ML estimates

ML-r2SCAN meta-GGA run on CaH₂ (calcium hydride) in Ibam, 300 K finished: phononic part of the thermal conductivity = 15 W m⁻¹ K⁻¹
ML-r2SCAN meta-GGA run on TeNiO₃ in Pnma, 300 K finished: phononic part of the thermal conductivity = 4 W m⁻¹ K⁻¹
ML-r2SCAN meta-GGA run on InScCdS₄ in Imma, 300 K finished: phononic part of the thermal conductivity = 5 W m⁻¹ K⁻¹
ML-r2SCAN meta-GGA run on HfPd₂O₆ in C2/m, 300 K finished: phononic part of the thermal conductivity = 34 W m⁻¹ K⁻¹
ML-r2SCAN meta-GGA run on Ag₂AlGeSe₃S in P2₁2₁2₁, 300 K finished: phononic part of the thermal conductivity = 0.6 W m⁻¹ K⁻¹
ML-r2SCAN meta-GGA run on BiTaO₄ (bismuth tantalate) in C2/c, 300 K finished: phononic part of the thermal conductivity = 2.4 W m⁻¹ K⁻¹
ML-r²SCAN+U run on Sr2BaCrO6 in Cmc21, at 300 K finished: phononic part of the thermal conductivity = 1.3 W m⁻¹ K⁻¹
ML-r2SCAN meta-GGA run on Bi₂ErO₄Cl in P4/mmm, 300 K finished: phononic part of the thermal conductivity = 7 W m⁻¹ K⁻¹
ML-r²SCAN+U run on Mo₄Ca₉Sr₃O₂₀ in P2₁, 300 K finished: phononic part of the thermal conductivity = 2.7 W m⁻¹ K⁻¹
ML-r2SCAN meta-GGA run on BeLi₂Cl₄ in R-3, 300 K finished: phononic part of the thermal conductivity = 1.5 W m⁻¹ K⁻¹
ML-r2SCAN meta-GGA run on ZnMg₃Si₅O₁₄ in P321, 300 K finished: phononic part of the thermal conductivity = 5 W m⁻¹ K⁻¹
ML-r2SCAN meta-GGA run on W₁₂Y₅NaO₃₂ in Pm, 300 K finished: phononic part of the thermal conductivity = 7 W m⁻¹ K⁻¹
ML-r2SCAN meta-GGA run on In₅Al₇Y₈O₃₀ in P-1, 300 K finished: phononic part of the thermal conductivity = 5 W m⁻¹ K⁻¹
ML-r2SCAN meta-GGA run on Al₂MgC₂ in Pnnm, 300 K finished: phononic part of the thermal conductivity = 18 W m⁻¹ K⁻¹
ML-r²SCAN+U run on GdFeMgO₄ in Imma, 300 K finished: phononic part of the thermal conductivity = 11 W m⁻¹ K⁻¹
ML-r²SCAN+rVV10 run on Al₂BeSiP₄ in Pm-3n, 300 K finished: phononic part of the thermal conductivity = 61 W m⁻¹ K⁻¹
ML-r²SCAN+rVV10 run on AsS in R3m, at 300 K finished: phononic part of the thermal conductivity = 3.0 W m⁻¹ K⁻¹
ML-r²SCAN+rVV10 run on ZnAs₂Se₃S in P1, 300 K finished: phononic part of the thermal conductivity = 2.1 W m⁻¹ K⁻¹
ML-r2SCAN meta-GGA run on MnGe₃Pt₃Se₄ in P2₁, 300 K finished: phononic part of the thermal conductivity = 3.6 W m⁻¹ K⁻¹
ML-r²SCAN+rVV10 run on cubic aluminum antimonide, 300 K finished: phononic part of the thermal conductivity = 57 W m⁻¹ K⁻¹
ML-r2SCAN meta-GGA run on Ga₂SrSi₂O₈ in C2/c, 300 K finished: phononic part of the thermal conductivity = 1.1 W m⁻¹ K⁻¹
ML-r2SCAN meta-GGA run on MgSiAs2 in I-42d, at 300 K finished: phononic part of the thermal conductivity = 21 W m⁻¹ K⁻¹
ML-r²SCAN+rVV10 run on Sn₇Ag₇In₇Se₂₉ in R3, 300 K finished: phononic part of the thermal conductivity = 0.6 W m⁻¹ K⁻¹
ML-r2SCAN meta-GGA run on KZn2(AlO3)Br2 in Pca21, at 300 K finished: phononic part of the thermal conductivity = 0.8 W m⁻¹ K⁻¹
ML-r²SCAN+rVV10 run on In₃AsSe₃ in Cm, 300 K finished: phononic part of the thermal conductivity = 2.3 W m⁻¹ K⁻¹
ML-r²SCAN+rVV10 run on InHgAgTe₃ in Cm, 300 K finished: phononic part of the thermal conductivity = 0.6 W m⁻¹ K⁻¹
ML-r²SCAN+U run on Zn₂MgO₃ in Immm, 300 K finished: phononic part of the thermal conductivity = 12 W m⁻¹ K⁻¹
ML-r2SCAN meta-GGA run on Ni(IO₃)₂ (nickel iodate) in P2₁, 300 K finished: phononic part of the thermal conductivity = 2.3 W m⁻¹ K⁻¹
ML-r²SCAN+U run on CrP3O9 in P21/c, at 300 K finished: phononic part of the thermal conductivity = 2.0 W m⁻¹ K⁻¹
ML-r²SCAN+rVV10 run on ordered MgSe₀.₅S₀.₅ in P6₃/mmc, 300 K finished: phononic part of the thermal conductivity = 5 W m⁻¹ K⁻¹
ML-r²SCAN+rVV10 run on Cu₂Si₂S₅ in Cmc2₁, 300 K finished: phononic part of the thermal conductivity = 5 W m⁻¹ K⁻¹
ML-r2SCAN meta-GGA run on Ga₅As₃Se₂Te in Pmm2, 300 K finished: phononic part of the thermal conductivity = 8 W m⁻¹ K⁻¹